Machine-learning estimates, not calculations

α-Al2O3, substitutional Be on the Al site in the first coordination shell of an extra Cu atom between lattice sites / ML-estimated HSE06 / defect-pair binding energy for Be_Al(-1) + Cu_i(+1) → Be_Al–Cu_i(0) 1.1 eV